| formula | space group | method | result |
|---|---|---|---|
| Ta$_4$SrO$_{11}$ | Cm | ML-DFT-r2SCAN | bulk modulus 177 GPa |
| gadolinium sesquioxide (0001) | P$\bar{3}$m1 | ML-DFT-r2SCAN | adsorption energy of OH calculated with the r²SCAN functional 1.50 eV |